Machine-learning estimates, not calculations

P-3m1 SrMg2N2(10-11)/Fd-3m Si(100) junction by surrogate r²SCAN+rVV10 -> work of separation 1.27 J/m²
Fd-3m LuIr2(111)/P6/mmm SrPd5(11-21) junction by surrogate r²SCAN+rVV10 -> work of separation 3.57 J/m²
Zr(0001)/SiO2(111) (α-cristobalite type) by surrogate r²SCAN+rVV10 (remark: this method failed a lab check: a work of adhesion's change between two substrates) -> work of separation 2.22 J/m²
C2/m Pt3Si(11-1)/P4mm BaTiO3(100) junction by surrogate r²SCAN+rVV10 (remark: this method failed a lab check: work of separation) -> work of separation 1.36 J/m²
I4/mmm In(101) on I-4 Zr3Te(110) by surrogate r²SCAN+rVV10 -> work of separation 3.01 J/m²
P21/m MoTe2(001) on P63/mmc Zr2N2S(0001) by surrogate r²SCAN+rVV10 (remark: this method failed a lab check: work of separation) -> work of separation 0.62 J/m²
C2/m Sr2Ru3O10(100)/4H SiC(11-20) junction by surrogate r²SCAN+rVV10 (remark: this method failed a lab check: work of separation) -> work of separation 1.47 J/m²
P6_3/mmc Ru(0001)/Fm-3m Li2Te(110) junction by surrogate r²SCAN+rVV10 (remark: this method failed a lab check: work of separation) -> work of separation 1.35 J/m²
P4/mmm FePt(101)/Fm-3m CaF2(110) junction by surrogate r²SCAN+rVV10 (remark: this method failed a lab check: work of separation) -> work of separation 0.64 J/m²
Pm-3n Nb3Te(111)/Pm-3n Nb3Pt(111) junction by surrogate r²SCAN+rVV10 -> work of separation 4.97 J/m²
P4/mmm MnPt(110)/I4/mmm Pt2Si(112) junction by surrogate r²SCAN+rVV10 -> work of separation 3.48 J/m²
Pm-3m HoTl(110)/Pn-3m SiC2N4(110) junction by surrogate r²SCAN+rVV10 (remark: this method failed a lab check: work of separation) -> work of separation 1.2 J/m²
Pna2_1 MgGeN2(010)/Cmce Bi2TeO6(010) junction by surrogate r²SCAN+rVV10 -> work of separation 2.67 J/m²
P4/nmm InBi(001)/Fd-3m Si(111) junction by surrogate r²SCAN+rVV10 (remark: this method failed a lab check: work of separation) -> work of separation 1.23 J/m²
Pm-3m YMg(100) on Fm-3m Ir(100) by surrogate r²SCAN+rVV10 -> work of separation 4.9 J/m²
I4/mmm Pt2Si(100)/Pbca HfO2(010) junction by surrogate r²SCAN+rVV10 (remark: this method failed a lab check: work of separation) -> work of separation 1.25 J/m²
Fm-3m DyH2(111)/P6_3/mmc InGaO3(0001) junction by surrogate r²SCAN+rVV10 (remark: this method failed a lab check: work of separation) -> work of separation 2.14 J/m²
Fd-3m Ge(111)/P4/nmm LaOF(101) junction by surrogate r²SCAN+rVV10 -> work of separation 1.21 J/m²
Im-3m Ta(100)/I4/mmm Ba2ZnN2(001) junction by surrogate r²SCAN+rVV10 (remark: this method failed a lab check: work of separation) -> work of separation 1.98 J/m²
P2_1/m PbTi3O7(001)/R-3 CrBr3(0001) junction by surrogate r²SCAN+rVV10 -> work of separation 0.36 J/m²
Fm-3m NiSi2(111)/C222_1 Y3TaO7(110) junction by surrogate r²SCAN+rVV10 (remark: this method failed a lab check: work of separation) -> work of separation 2.42 J/m²
Sn(100)/X1 oxyorthosilicate-type La2SiO5(−101) by surrogate r²SCAN+rVV10 (remark: this method failed a lab check: a work of adhesion's change between two substrates) -> work of separation 0.52 J/m²
Pnma IrGe(101)/Fm-3m Pt(110) junction by surrogate r²SCAN+rVV10 -> work of separation 3.72 J/m²
P6_3/mmc TiSe(10-10)/Fm-3m CdO(100) junction by surrogate r²SCAN+rVV10 (remark: this method failed a lab check: work of separation) -> work of separation 0.49 J/m²